This document contains no calculations or measurements, only machine-learned estimates of what each named method would give. Some random noise has been added.

Density functional theory with estimated HSE06 puts the binding energy (neutral pair relative to its separate neutral parts, positive if bound) for the first-neighbour pair formed by Ni at an interstitial site and interstitial O in ZnTe (F-43m) at 1.9 eV.
As for the 1NN complex of an extra H atom between lattice sites with a single Cl atom replacing C in 3C-SiC, the complex binding energy (sum of the two neutral formation energies minus that of the neutral pair) with estimated HSE06 comes out at 1.5 eV.
For a defect pair in MoS2 (P63/mmc) with the La_Mo substitutional defect next to the Ta interstitial, the binding energy (energy released when two neutral defects form a neutral pair) expected from estimated HSE06 is 2.1 eV.
Method: estimated HSE06; property: pair binding energy (neutral charge states, negative if unbound); structure: interstitial Mn paired with Li on the In sublattice at nearest-neighbour distance in zinc-blende InP; value: about 2.3 eV.
